Neural-network predictions for possibly hypothetical materials (not calculations).

When a (114) slab of tetragonal Ni4SrTa3Tl2W2 [No. 139] is calculated with ML-r2SCAN, the E_surf is 1.44 J/m².
We ran ML-r2SCAN on the (010) surface of Mn3CoSe4 [Pmc21] and found that its E_surf is 0.33 J/m².